Machine-learning estimates, not calculations

film of Pd2Ge(10-10) on InSe(0001) (P-6m2) / surrogate r²SCAN+rVV10 (remark: this method failed a lab check: work of separation) / work of separation per unit area 0.77 J m⁻²
film of ZrB2(0001) on MgCu2(111) / surrogate r²SCAN+rVV10 / work of separation per unit area 3.84 J m⁻²
Ta(110) in contact with wolframite-type InTaO4(010) / surrogate r²SCAN+rVV10 (remark: this method failed a lab check: a work of adhesion's change between two substrates) / interface separation energy 3 J m⁻²
film of HfGe2(001) on CaHCl(001) / surrogate r²SCAN+rVV10 (remark: this method failed a lab check: work of separation) / work of separation per unit area 0.48 J m⁻²
AgMg(110) on SnO2(101) (rutile structure) / surrogate r²SCAN+rVV10 (remark: this method failed a lab check: a work of adhesion's change between two substrates) / interface separation energy 2.56 J m⁻²
film of HfW2(100) on PdHg(111) / surrogate r²SCAN+rVV10 / work of separation per unit area 4.13 J m⁻²
Os(0001) in contact with Zr-terminated aluminium diboride-type ZrB2(0001) / surrogate r²SCAN+rVV10 (remark: this method has passed no lab check, and failed one on pairs that react) / interface separation energy 5.55 J m⁻²
film of β-Co(100) on ScAlN2(100) [wurtzite (11-20)] / surrogate r²SCAN+rVV10 (remark: this method failed a lab check: work of separation) / work of separation per unit area 2.45 J m⁻²
film of HfSi(210) on CdP2(100) / surrogate r²SCAN+rVV10 (remark: this method failed a lab check: work of separation) / work of separation per unit area 1.36 J m⁻²
RuAl(110) on RhSi(110) (FeSi structure) / surrogate r²SCAN+rVV10 (remark: this method has passed no lab check, and failed one on pairs that react) / interface separation energy 3.59 J m⁻²
film of Zr2Si(101) on RbDyO2(10-14) / surrogate r²SCAN+rVV10 (remark: this method failed a lab check: work of separation) / work of separation per unit area 1.43 J m⁻²
Cmcm ScSi(001) on P-62m TaN(10-10) / surrogate r²SCAN+rVV10 / work of separation per unit area 3.3 J m⁻²